Machine-learning estimates, not calculations

IrF3(0001) [R-3c]/Te2O5(001) [P2_1] was studied in ML-r2SCAN+rVV10, where its work of separation equals 0.86 J/m^2.
Within ML-r2SCAN+rVV10, P63/mmc Pt2B(0001) on Fd-3m NdPt2(110) is found to have a work of separation of 3.27 J/m^2.
Hf3AlN(021) [Cmcm]/Fe(110) [Im-3m] was studied in ML-r2SCAN+rVV10, where its work of separation equals 4.45 J/m^2.
Within ML-r2SCAN+rVV10, P63/mmc ZrNi3(10-10) on Pm-3n Cr3Si(100) is found to have a work of separation of 4.52 J/m^2.
PbZrO3(001) [Pbam]/UO3(100) [Pm-3m] was studied in ML-r2SCAN+rVV10, where its work of separation equals 1.31 J/m^2.
Within ML-r2SCAN+rVV10, Pm-3m YbPd(111) on P42/mnm TiO2(101) (remark: this method failed a lab check: work of separation) is found to have a work of separation of 1.75 J/m^2.
Os(0001)/OsB2(110) (ruthenium diboride structure) was studied in ML-r2SCAN+rVV10 (remark: this method has passed no lab check, and failed one on pairs that react), where its work of separation equals 4.63 J/m^2.
BaCu4S3(010) [Cmcm]/YSF(0001) [P6_3/mmc] was studied in ML-r2SCAN+rVV10, where its work of separation equals 0.84 J/m^2.
Zr2Ni(101) [I4/mcm]/ZrGe2(021) [Cmcm] was studied in ML-r2SCAN+rVV10, where its work of separation equals 3.38 J/m^2.
Within ML-r2SCAN+rVV10, Cu2SnTe3(101) [Imm2]/TiSi2(010) [Fddd] is found to have a work of separation of 1.34 J/m^2.
TiAlN2(001) [P4/mmm] [rock salt (100)]/AgBr(110) [Fm-3m] was studied in ML-r2SCAN+rVV10 (remark: this method failed a lab check: work of separation), where its work of separation equals 1.11 J/m^2.
Within ML-r2SCAN+rVV10, Bi2GeO5(100) [Cmc2_1]/InN(10-10) [P6_3mc] is found to have a work of separation of 1.9 J/m^2.
Within ML-r2SCAN+rVV10, ThOSe(001) [P4/nmm]/FeAs2(101) [Pnnm] is found to have a work of separation of 1.13 J/m^2.
Within ML-r2SCAN+rVV10, Li(111) [Im-3m]/Ca(111) [Fm-3m] is found to have a work of separation of 0.91 J/m^2.
WC(11-20) [P-6m2]/Er2O2Se(01-11) [P-3m1] was studied in ML-r2SCAN+rVV10 (remark: this method failed a lab check: work of separation), where its work of separation equals 1.61 J/m^2.
Hf5Si3(0001) [P6_3/mcm]/Sn(101) [I4_1/amd] was studied in ML-r2SCAN+rVV10, where its work of separation equals 2.73 J/m^2.
Within ML-r2SCAN+rVV10, NbAu2(10-10) [P6/mmm]/V3B2(110) [P4/mbm] is found to have a work of separation of 5.29 J/m^2.
La(001)/YB6(111) (calcium hexaboride structure) was studied in ML-r2SCAN+rVV10 (remark: this method has passed no lab check, and failed one on pairs that react), where its work of separation equals 2.14 J/m^2.
Within ML-r2SCAN+rVV10, Pm-3m MgAu(100) on Pm-3m NiAl(110) is found to have a work of separation of 2.45 J/m^2.
Within ML-r2SCAN+rVV10, Ce(001)/ZrSi(210) (FeB structure) (remark: this method has passed no lab check, and failed one on pairs that react) is found to have a work of separation of 2.32 J/m^2.
Within ML-r2SCAN+rVV10, CaS(100) [Fm-3m]/Ag2SiS3(001) [P2_1/c] is found to have a work of separation of 0.52 J/m^2.
W5Si3(101) [I4/mcm]/CdAs2(110) [I4_122] was studied in ML-r2SCAN+rVV10 (remark: this method failed a lab check: work of separation), where its work of separation equals 1.77 J/m^2.
P-3m1 Sc2C(0001) on P4/mbm V3B2(110) was studied in ML-r2SCAN+rVV10, where its work of separation equals 3.9 J/m^2.
Within ML-r2SCAN+rVV10, I4/mcm Mo2B(001) on P21/c Bi2O3(10-1) (remark: this method failed a lab check: work of separation) is found to have a work of separation of 1.76 J/m^2.
Cmcm YSi(111) on Pmn21 WTe2(001) was studied in ML-r2SCAN+rVV10, where its work of separation equals 0.76 J/m^2.
Within ML-r2SCAN+rVV10, NiBr2(0001) [R-3m]/RbLuS2(10-14) [R-3m] is found to have a work of separation of 0.29 J/m^2.
LaCuO3(11-20) [R-3c]/YSi(111) [Cmcm] was studied in ML-r2SCAN+rVV10, where its work of separation equals 4.7 J/m^2.
ScGe(010) [Cmcm]/RuB2(001) [Pmmn] was studied in ML-r2SCAN+rVV10, where its work of separation equals 3.31 J/m^2.
ScS(100) [Fm-3m]/Ni3B(010) [Pnma] was studied in ML-r2SCAN+rVV10, where its work of separation equals 2.73 J/m^2.
MoB(001) [I4_1/amd]/WB2(0001) [P6_3/mmc] was studied in ML-r2SCAN+rVV10, where its work of separation equals 5.99 J/m^2.
Within ML-r2SCAN+rVV10, Fm-3m Rb2O(110) on P63/mmc WS2(0001) is found to have a work of separation of 0.49 J/m^2.
Within ML-r2SCAN+rVV10, Os(0001)/Ta-terminated Ta2AlC(0001) (211 MAX structure) (remark: this method has passed no lab check, and failed one on pairs that react) is found to have a work of separation of 6.06 J/m^2.